Estimated by a model fitted to DFT

Within ML-r2SCAN+rVV10, a film of ZnO(0001)A on CaO(100) is found to have a work of separation W_sep of 1.38 J/m2.

P4/mbm Ta3B2(100) on R-3m CuInO2(01-12) was studied in ML-r2SCAN+rVV10 (remark: this method failed a lab check: work of separation), where its work of separation W_sep equals 3.19 J/m2.

Within ML-r2SCAN+rVV10, a film of BAsO4(100) on Na4OI2(001) is found to have a work of separation W_sep of 0.33 J/m2.

Within ML-r2SCAN+rVV10, P4/mmm TaRu(101) on Fm-3m Au(100) is found to have a work of separation W_sep of 3.61 J/m2.

Within ML-r2SCAN+rVV10, a film of OsAs2(010) on CaF2(110) is found to have a work of separation W_sep of 0.42 J/m2.

Within ML-r2SCAN+rVV10, a film of ZrS2(0001) on CaMg2As2(0001) is found to have a work of separation W_sep of 0.52 J/m2.

a film of HoHg(110) on GeSe(100) was studied in ML-r2SCAN+rVV10 (remark: this method failed a lab check: work of separation), where its work of separation W_sep equals 1.53 J/m2.

Within ML-r2SCAN+rVV10, a film of PtSb(10-10) on Nb4AlC3(0001) is found to have a work of separation W_sep of 3.03 J/m2.